Surrogate-model predictions

V(110)/Al2SiO5(001)
functional: ML-r²SCAN+rVV10
remark: this method failed a lab check: a work of adhesion's change between two substrates
work of separation: 1.83 J m-2

CoO(100) [Fm-3m] covered by Ba2BiSbO6(10-14) [R-3]
functional: ML-r²SCAN+rVV10
work of separation: 1 J m-2

Fe3Al(111) [Fm-3m] covered by HfTe5(010) [Cmcm]
functional: ML-r²SCAN+rVV10
work of separation: 1.87 J m-2

Bi2Se3O10(100) [C2/c] covered by Pt2Si(101) [I4/mmm]
functional: ML-r²SCAN+rVV10
remark: this method failed a lab check: work of separation
work of separation: 0.56 J m-2

Pnma IrGe(011) on Pnma IrSi(011)
functional: ML-r²SCAN+rVV10
work of separation: 3.85 J m-2

Cmcm Pd3S(111) on P63/mmc WB2(0001)
functional: ML-r²SCAN+rVV10
work of separation: 4.37 J m-2

ZrH2(101) [I4/mmm] covered by DyH2(110) [Fm-3m]
functional: ML-r²SCAN+rVV10
work of separation: 1.53 J m-2

Pt(001)/Ti2N(101)
functional: ML-r²SCAN+rVV10
remark: this method has passed no lab check, and failed one on pairs that react
work of separation: 4.68 J m-2

Au(111) on NaTaO3(120) (orthorhombic perovskite structure)
functional: ML-r²SCAN+rVV10
remark: this method failed a lab check: a work of adhesion's change between two substrates
work of separation: 0.54 J m-2

SiO2(100) [I-42d] covered by LaCu2(10-11) [P6/mmm]
functional: ML-r²SCAN+rVV10
remark: this method failed a lab check: work of separation
work of separation: 2.43 J m-2

SnO(001) [P4/nmm] covered by Sb2S3(100) [Pnma]
functional: ML-r²SCAN+rVV10
work of separation: 0.26 J m-2

Hf2S(0001) [P63/mmc] covered by HfB2(10-11) [P6/mmm]
functional: ML-r²SCAN+rVV10
work of separation: 4.34 J m-2

LuPO4(100) [I41/amd] covered by In(101) [I4/mmm]
functional: ML-r²SCAN+rVV10
remark: this method failed a lab check: work of separation
work of separation: 0.47 J m-2

Fm-3m Cs2ZrCl6(111) on Fm-3m HfO2(111)
functional: ML-r²SCAN+rVV10
work of separation: 0.37 J m-2

HfO2(100) [P42/nmc] covered by CdP2(100) [Pna21]
functional: ML-r²SCAN+rVV10
work of separation: 0.97 J m-2

HfSiO4(101) [I41/amd] covered by Cu(111) [Fm-3m]
functional: ML-r²SCAN+rVV10
remark: this method failed a lab check: work of separation
work of separation: 1.09 J m-2